Predictions of a model fitted to DFT for real and hypothetical materials.

## rhombohedral NaErS$_2$(10$\bar{1}$4) covered by tetragonal SrMoO$_4$(001)
ML-r2SCAN+rVV10 with HSE06 band edges results
remark: 4f levels left out
barrier height for holes going from SrMoO$_4$ to NaErS$_2$: -2.79 eV

## tetragonal SnO$_2$(100) covered by stannite Cu$_2$CdSnTe$_4$(101), lattice match 2
ML-r2SCAN+rVV10 with HSE06 band edges results
barrier height for holes going from Cu$_2$CdSnTe$_4$ to SnO$_2$: 3.12 eV

## cubic Ag$_2$O(100) covered by tetragonal InGaP$_2$(001) [zincblende (100)]
ML-r2SCAN+rVV10 with HSE06 band edges results
barrier height for holes going from InGaP$_2$ to Ag$_2$O: 0.55 eV

## R-3 MgTiO3(01-12) on Pmc21 AlInN2(100) [wurtzite (11-20)], fit 3
ML-r2SCAN+rVV10 with HSE06 band edges results
barrier height for holes going from MgTiO$_3$ to AlInN$_2$: -1.92 eV

## P42/mnm Bi2MgO6(110) on F-43m AlSb(110)
ML-r2SCAN+rVV10 with HSE06 band edges results
barrier height for holes going from Bi$_2$MgO$_6$ to AlSb: -1.67 eV

## cubic Ge(110) covered by rhombohedral MoS$_2$(0001)
ML-r2SCAN+rVV10 with HSE06 band edges results
barrier height for holes going from MoS$_2$ to Ge: -0.74 eV

## Fm-3m Li2S(110) on P4/nmm LaSF(001)
ML-r2SCAN+rVV10 with HSE06 band edges results
barrier height for holes going from Li$_2$S to LaSF: 0.30 eV

## orthorhombic SiS$_2$(100) covered by cubic CoCr$_2$O$_4$(110)
ML-r2SCAN+rVV10 with HSE06 band edges results
barrier height for holes going from CoCr$_2$O$_4$ to SiS$_2$: 0.72 eV

## cubic BP(110) covered by perovskite NdGaO$_3$(001)
ML-r2SCAN+rVV10 with HSE06 band edges results
remark: 4f levels left out
barrier height for holes going from NdGaO$_3$ to BP: -3.66 eV

## P63/mmc SrCuAs(10-10) on C2/m Ga2O3(100)
ML-r2SCAN+rVV10 with HSE06 band edges results
barrier height for holes going from SrCuAs to Ga$_2$O$_3$: 4.29 eV

## KPbBr$_3$(010) [Pnma] covered by cubic ZnS(110)
ML-r2SCAN+rVV10 with HSE06 band edges results
barrier height for holes going from ZnS to KPbBr$_3$: -0.30 eV

## hexagonal TlInS$_2$(0001) covered by rhombohedral Al$_2$O$_3$(0001)
ML-r2SCAN+rVV10 with HSE06 band edges results
barrier height for holes going from Al$_2$O$_3$ to TlInS$_2$: -2.97 eV